Estimates for ideal, clean interfaces

Calculations on hexagonal cadmium (101̄0) with a tantalum nitride (101̄1) (P6̄m2) overlayer with surrogate r2SCAN+rVV10 yield a work of separation of 2.71 J/m².
Calculations on Fm-3m Pd(110) on Pnma LaLuO3(100) with surrogate r2SCAN+rVV10 (remark: this method failed a lab check: work of separation) yield a work of separation of 1.62 J/m².
With surrogate r2SCAN+rVV10, we obtain for orthorhombic tin tungstate (010) with a monoclinic tantalum pentoxide (100) overlayer a work of separation of 0.78 J/m².
With surrogate r2SCAN+rVV10, we obtain for hexagonal niobium nitride (101̄1) with an orthorhombic YGe₃ (001) overlayer a work of separation of 2.85 J/m².
Calculations on P63/mmc Tm(0001) on F-43m SiC(100) with surrogate r2SCAN+rVV10 (remark: this method failed a lab check: work of separation) yield a work of separation of 5.15 J/m².
With surrogate r2SCAN+rVV10, we obtain for I4/mcm CuAl2(110) on I4/mmm Sr4As2O(101) (remark: this method failed a lab check: work of separation) a work of separation of 1.25 J/m².
Calculations on hexagonal chromium aluminum carbide (0001) with a cubic chromium (111) overlayer with surrogate r2SCAN+rVV10 yield a work of separation of 4.57 J/m².
Calculations on orthorhombic Te₂SO₇ (010) with a cubic potassium zinc fluoride (100) overlayer with surrogate r2SCAN+rVV10 yield a work of separation of 0.15 J/m².
With surrogate r2SCAN+rVV10, we obtain for Pm-3m LaPd3(111) on R-3 CaPtF6(01-12) (remark: this method failed a lab check: work of separation) a work of separation of 2.04 J/m².
With surrogate r2SCAN+rVV10, we obtain for P63/mmc Ti2GaN(10-10) on Cmce Ga(111) a work of separation of 1.92 J/m².
With surrogate r2SCAN+rVV10, we obtain for rhombohedral copper aluminum oxide (011̄2) with a cubic iron rhodium (110) overlayer (remark: this method failed a lab check: work of separation) a work of separation of 1.49 J/m².
With surrogate r2SCAN+rVV10, we obtain for hexagonal cadmium bromide (0001) [4H polytype] with a cubic trimolybdenum silicide (100) overlayer (remark: this method failed a lab check: work of separation) a work of separation of 0.58 J/m².
With surrogate r2SCAN+rVV10, we obtain for lithium niobate (112̄0) (lithium niobate type) covered by tantalum (110) (remark: this method failed a lab check: a work of adhesion's change between two substrates) a work of separation of 2.63 J/m².
With surrogate r2SCAN+rVV10, we obtain for orthorhombic calcium hydride (001) with a cubic FeNi₃ (100) overlayer (remark: this method failed a lab check: work of separation) a work of separation of 1.8 J/m².
With surrogate r2SCAN+rVV10, we obtain for Fd-3m Pd13Te3(100) on Pm-3m TaIr3(100) a work of separation of 4.91 J/m².
Calculations on Pd-terminated PdCoO₂ (0001) (delafossite type) covered by rhodium (001) with surrogate r2SCAN+rVV10 (remark: this method has passed no lab check, and failed one on pairs that react) yield a work of separation of 4.71 J/m².